PdPt2Cu3 in P4/mmm
functional: ML-DFT-r2SCAN
formation energy: -0.13 eV atom⁻¹

H15C16BrN2O6 in P21, no. 4
functional: ML-r²SCAN+rVV10
formation energy: -0.23 eV atom⁻¹

Ni2VMn2Hf3 in Fmmm, no. 69
functional: ML-DFT-r2SCAN
formation energy: -0.24 eV atom⁻¹

ScP2Se6 in R3
functional: ML-r²SCAN+rVV10
formation energy: -0.55 eV atom⁻¹

Zn2PbO4 in C2/m, no. 12
functional: ML-DFT-r2SCAN
formation energy: -1.31 eV atom⁻¹

TaLi3Te4 in P-43m, no. 215
functional: ML-r²SCAN+rVV10
formation energy: -0.71 eV atom⁻¹

Au4Pd23Cd7 in Cmmm, no. 65
functional: ML-DFT-r2SCAN
formation energy: -0.25 eV atom⁻¹

OF in C2/c, no. 15
functional: ML-r²SCAN+rVV10
formation energy: -0.05 eV atom⁻¹

YAu3S3 in P2/c
functional: ML-r²SCAN+rVV10
formation energy: -0.83 eV atom⁻¹

Hf7Ta8Hg2N19 in I-4
functional: ML-DFT-r2SCAN
formation energy: -1.36 eV atom⁻¹

Cs4IN3O32 in P63/mmc, no. 194
functional: ML-r²SCAN+rVV10
formation energy: -0.40 eV atom⁻¹

Ta3MnCa4N8 in R-3m, no. 166
functional: ML-DFT-r2SCAN
formation energy: -1.31 eV atom⁻¹

SnBiSe3 in R-3, no. 148
functional: ML-HSE06+D3
formation energy: -0.34 eV atom⁻¹

RaSiH6 in R-3m, no. 166
functional: ML-DFT-r2SCAN
formation energy: -0.29 eV atom⁻¹

Sc4Pd3 in R-3m
functional: ML-DFT-r2SCAN
formation energy: -0.75 eV atom⁻¹

MgK2Ge in Pca21, no. 29
functional: ML-DFT-r2SCAN
formation energy: -0.16 eV atom⁻¹

Ba4Ga8Fe7Cu2Sn4 in P-4m2
functional: ML-DFT-r2SCAN
formation energy: -0.18 eV atom⁻¹

GaSc3O4 in R3, no. 146
functional: ML-DFT-r2SCAN
formation energy: -3.10 eV atom⁻¹

Si2H2S3 in P-421c, no. 114
functional: ML-r²SCAN+D4
formation energy: -0.48 eV atom⁻¹

TiNb3Al4 in Pmn21
functional: ML-DFT-PBEsol
formation energy: -0.32 eV atom⁻¹

PtTi4N3 in P-6m2
functional: ML-DFT-r2SCAN
formation energy: -1.64 eV atom⁻¹

GaRhW2 in P4/nmm, no. 129
functional: ML-DFT-r2SCAN
formation energy: -0.15 eV atom⁻¹

Ir2Sr4B in C2/c, no. 15
functional: ML-DFT-r2SCAN
formation energy: -0.31 eV atom⁻¹

CuPtC in P3, no. 143
functional: ML-DFT-r2SCAN
formation energy: 0.09 eV atom⁻¹